{"compound": "Ni(111)/KCl(110) stack", "method": "ML-r2SCAN+rVV10", "remark": "this method failed a lab check", "interfacial cleavage energy [J m-2]": 0.53}
{"compound": "AlAs0.375Sb0.625/GaAs0.4375Sb0.5625 on GaAs(110)", "method": "ML-HSE06 with spin–orbit coupling", "remark": "this method failed a lab check", "conduction band discontinuity ΔEc (positive if higher in the second layer) [eV]": 0.27}
{"compound": "orthorhombic La₃Sr₂Ge₉", "space_group": "Immm, orthorhombic", "method": "ML-r2SCAN", "predicted bandgap energy [eV]": 0.00}
{"compound": "amorphous La75Sb15Y10 oxynitride with 12% N", "method": "ML-r2SCAN", "remark": "a learned potential made the glass", "formation energy E_f [eV atom⁻¹]": -2.90}
{"compound": "Nd6N3S4F", "space_group": "Pnma", "method": "ML-r2SCAN", "valence-band hole effective mass [m_0]": 2.24}
{"compound": "InₓGa₁₋ₓP (x = 0.25)/GaAs interface grown on Ge(110)", "method": "ML-HSE06 with spin–orbit coupling", "remark": "this method failed a lab check", "conduction band discontinuity ΔEc (positive if higher in the second layer) [eV]": -0.22}
{"compound": "monoclinic gallium tantalate (GaTaO₄)", "space_group": "C2/m, monoclinic", "method": "ML-r2SCAN", "remark": "without LO-TO splitting", "maximum zone-center phonon frequency (no LO-TO splitting) [cm⁻¹]": 935}
{"compound": "ScInSn2O4F2", "space_group": "Pm", "method": "ML-r2SCAN", "clamped-ion permittivity ε∞ computed with the r2SCAN functional": 4.47}
{"compound": "cubic CaGd₂O₄", "space_group": "Fd3̄m, cubic", "method": "ML-r2SCAN", "clamped-ion permittivity ε∞ computed with the r2SCAN functional": 3.66}
{"compound": "Mn3Cu4Sb", "space_group": "I4/mmm", "method": "ML-r2SCAN", "shear modulus [GPa]": 39.7}
{"compound": "amorphous SiO₂/HfO₂ stack with an oxide layer whose cations are 75% titanium and 25% thorium", "method": "ML-r2SCAN", "remark": "a learned potential made the glass; this method failed a lab check; the HfO2 is largely crystalline", "gate threshold voltage shift [V]": -0.137}
{"compound": "orthorhombic Tl₂Zn₃S₄", "space_group": "Pbca, orthorhombic", "method": "ML-r2SCAN", "valence-band hole effective mass [m_0]": 1.06}
{"compound": "trigonal Ti₃PtAu₂MoN₂(213̄1) surface", "space_group": "P3̄m1, trigonal", "method": "ML-r2SCAN", "surface energy σ [J m-2]": 1.67}
{"compound": "largely disordered BeHf on a HfO₂ substrate", "method": "ML-r2SCAN", "remark": "a learned potential made the glass", "work of adhesion Wad for rigid separation [J m-2]": 4.09}
{"compound": "InN(112̄0) [P6₃mc] on a CeO₂(110) [Fm3̄m] substrate", "method": "ML-r2SCAN+rVV10", "remark": "this method failed a lab check", "work of separation (WoS) [J m-2]": 1.30}
{"compound": "CaIn2Te4", "space_group": "P2/m", "system": "at 300 K", "method": "ML-r2SCAN", "isotope-pure lattice thermal conductivity (LTC) [W/(m K)]": 1.86}
{"compound": "ZrSiS/Sb₂Te₃ monolayer junction", "method": "ML-r2SCAN+rVV10 with HSE06 band edges", "remark": "this method failed a lab check", "electron Schottky barrier [eV]": 0.22}
{"compound": "orthorhombic Ge₆Ta₅Tc₃N₁₆(001) surface", "space_group": "Amm2, orthorhombic", "method": "ML-PBEsol", "surface energy σ [J m-2]": 0.68}
{"compound": "Ba₂ZnN₂(001) [I4/mmm] on a Mo₅Si₃(100) [I4/mcm] substrate", "method": "ML-r2SCAN+rVV10", "remark": "this method failed a lab check", "work of separation (WoS) [J m-2]": 2.21}
{"compound": "orthorhombic CdZn₂Se₃", "space_group": "Imm2, orthorhombic", "method": "ML-r2SCAN+rVV10", "shear modulus [GPa]": 23.3}
{"compound": "TiPt₃ contact on SiGe(100)", "method": "ML-r2SCAN", "energy per unit interface area [J m-2]": 0.15}
{"compound": "amorphous Ga₅Ge₄₀Te₂₃Se₃₂ (at.%)", "method": "ML-r2SCAN+D3", "remark": "a learned potential made the glass", "formation energy E_f [eV atom⁻¹]": -0.10}
{"compound": "β-(AlₓIn₁₋ₓ)₂O₃ (x = 0.75)/β-Al₀.₅In₀.₂₅Ga₁.₂₅O₃ interface grown on β-Al₀.₅Ga₁.₅O₃(001)", "method": "an ML model of a dielectric-dependent hybrid with spin–orbit coupling", "remark": "this method failed a lab check", "valence band discontinuity ΔEv (positive if higher in the first layer) [eV]": -0.30}
{"compound": "orthorhombic Ti₁₉N₂₀", "space_group": "Pmmm, orthorhombic", "method": "ML-r2SCAN", "E_form [eV atom⁻¹]": -1.90}
{"compound": "Zn(0001)/SnSe₂ monolayer junction", "method": "ML-r2SCAN+rVV10", "work of adhesion W_adh for rigid separation [J m-2]": 0.65}
{"compound": "NbAu₂ contact on InP(110)", "method": "ML-r2SCAN with HSE06 band edges", "remark": "this method failed a lab check", "electron Schottky barrier [eV]": 0.35}
{"compound": "Mg₃Nb on an Al₂O₃ substrate", "method": "ML-r2SCAN", "remark": "a learned potential made the glass", "work of adhesion Wad for rigid separation [J m-2]": 1.59}
{"compound": "Al₂O₃(100) [C2/m] on MoTe₂(0001) [P6₃/mmc]", "method": "ML-r2SCAN+rVV10 with HSE06 band edges", "valence band discontinuity ΔEv (positive if higher in the film) [eV]": -2.79}
{"compound": "amorphous Ca₁₇P₂₉Te₈S₄₆ (at.%)", "method": "ML-r2SCAN with HSE06's shift", "remark": "a learned potential made the glass; this method failed a lab check", "predicted optical band gap (Tauc) [eV]": 2.38}
{"compound": "monoclinic Hf₇Pd₃₅S₁₂(010) surface", "space_group": "C2/m, monoclinic", "method": "ML-RPBE", "RPBE Ead(OH) [eV]": -0.08}
{"compound": "Cr(110)/ZrSi(210) stack", "method": "ML-r2SCAN+rVV10", "remark": "this method failed a lab check", "interfacial cleavage energy [J m-2]": 3.46}
{"compound": "triclinic C₁₆H₁₂Cl₃NO₄", "space_group": "P1, triclinic", "method": "ML-r2SCAN+rVV10", "E_form [eV atom⁻¹]": -0.23}